Predictions of a model fitted to DFT for known or invented materials (not calculations)

Q: What does ML-r²SCAN give for a (111)-oriented surface of B2Ho3 [P4/mbm, #127]?
A: The surface energy is 1.24 J/m2.

Q: What does ML-HSE06 with spin-orbit coupling where it matters, over all directions give for BeO4Sb2 [P4_2/mbc, #135] (carriers: electrons)?
A: The mean electron mass is 0.88 m_e.

Q: What does ML-r2SCAN, quasi-harmonic to first order give for Al2Sn3Y2 [C2/m, #12]?
A: The mean linear thermal expansion at 300 K by r2SCAN is 12.8 10⁻⁶/K.

Task: estimate the ML-r²SCAN result for Ca3P3Sc [P6_3/mmc, #194].
Answer: bulk modulus 54 GPa

Q: What does ML-r²SCAN give for amorphous 73.6SiO2-14.9Al2O3-11.5TiO2 (mol%) (remark: a learned potential made the glass)?
A: The formation energy is -2.97 eV/atom.

Task: estimate the ML-r2SCAN+rVV10 with HSE06 band edges result for SrGd2O4(100) covered by Te(10-10), lattice match 2 (remark: 4f levels left out).
Answer: valence offset (film less substrate) 1.61 eV

Task: estimate the ML-r2SCAN with hybrid band edges result for amorphous Al0.7Zr0.3O1.2N0.3 on SiGe (remark: a learned potential made the glass; this method failed a lab check).
Answer: electron barrier 1.60 eV

Task: estimate the ML-r²SCAN result for the neutral Ce vacancy in Ca5CePd6 [Amm2, #38] (under cerium-rich conditions).
Answer: defect formation energy 2.61 eV

Q: What does ML-HSE06 give for the S vacancy in AsGaS4 [I-4, #82] (remark: further charges may be stable)?
A: The transition level above valence band (0/-1) is 2.20 eV.

Q: What does ML-r2SCAN+rVV10 give for a (001)-oriented surface of BiNb8Sb [P-1, #2]?
A: The surface energy is 1.12 J/m2.

Q: What does ML-r²SCAN give for SrMg4Se5 [P3m1]?
A: The bulk modulus is 46.6 GPa.

Task: estimate the ML-HSE06 result for Al on the Ti site in Mg2O3Ti [P6_3/mmc, #194] (remark: further charges may be stable).
Answer: transition level above valence band (0/-1) 1.03 eV

Q: What does ML-r2SCAN+rVV10 with HSE06 band edges give for P4/mmm FePt(100) on F-43m TmNiSb(110) (remark: this method failed a lab check; 4f levels left out)?
A: The electron barrier is 0.23 eV.

Q: What does ML-r²SCAN give for the neutral O vacancy in O6Sr4Te [R-3c, #167] (under oxygen-rich conditions)?
A: The defect formation energy is 3.73 eV.

Task: estimate the ML-PBEsol result for BFe7NiRu4 [C2/m, #12].
Answer: phonon-limited resistivity at 300 K 49 μΩ cm

Task: estimate the ML model of the study of adsorption in HSE06 (starting from r2SCAN's structures) result for a (111)-oriented surface of BaLi4Mg2 [P4_2/mnm, #136].
Answer: adsorption energy of H by HSE06 -0.64 eV

Task: estimate the ML-r2SCAN+rVV10 result for Pm-3m FeCo(110) on I41/amd Sn(101) (remark: this method failed a lab check).
Answer: work of separation 2.52 J/m²

Task: estimate the ML-r²SCAN result for ScGa on Si(110), with segregated Sb.
Answer: interface energy 0.24 J/m²

Task: estimate the ML-r2SCAN+D3 result for amorphous Ge23As27S50 (remark: a learned potential made the glass).
Answer: formation energy -0.14 eV/atom

Q: What does ML-r2SCAN with HSE06 band edges give for Gd3Si5 on α-Ga2O3(11-20) (remark: this method failed a lab check; 4f levels left out)?
A: The electron barrier is 0.10 eV.

Task: estimate the ML-r²SCAN result for a (0001)-oriented surface of Ga8HfPt4Zr3 [P6_3/mcm, #193].
Answer: surface energy 1.51 J/m2

Task: estimate the ML-r²SCAN result for a (10-10)-oriented surface of Co6PtSc [P-6m2, #187].
Answer: surface energy 1.94 J/m2

Q: What does ML-r²SCAN give for a (001)-oriented surface of NaPaS4Tl2 [P2/m, #10]?
A: The adsorption energy of H2O by r2SCAN is -0.47 eV.

Task: estimate the ML model of a dielectric-dependent hybrid with spin–orbit coupling result for β-AlIn0.25Ga0.75O3/β-Al1.5Ga0.5O3 on β-Ga2O3(−201) (remark: this method failed a lab check).
Answer: hole barrier from the first layer into the second 0.33 eV